Output of a DFT surrogate for real and hypothetical materials (not first-principles results)

[ML-r²SCAN] Ti₃Ni₂Ru (space group P4/mmm, #123): ε2 at 1.5 eV excluding the intraband (Drude) term = 18.2
[ML-r²SCAN] Np₂S₃ (space group P2₁/m, #11): reflectivity at the dip = 21.0 %
[ML-r²SCAN] Ba₂Pt₄Mg₃Sn (space group P4̄m2, #115): mean atomic volume = 23.0 Å^3/atom
[ML-r²SCAN] LaYIrGa (space group Amm2, #38): resistivity–mean free path product (ρλ) = 17.8 ×10⁻¹⁶ Ω m²
[ML-r²SCAN] Na₄TlIn₃O₈ (space group R3̄m, #166): predicted min. direct gap = 2.01 eV
[ML-r²SCAN] Ba₂Pd₂Te (space group Fdd2, #43): B/G = 2.57
[ML-r2SCAN+rVV10] Ga₂GeSe₄ (space group C2, #5): cohesive energy = 3.51 eV atom⁻¹
[ML-r2SCAN+rVV10] RbLiZnPo2 (space group R3): atomization energy per atom with SOC = 2.21 eV atom⁻¹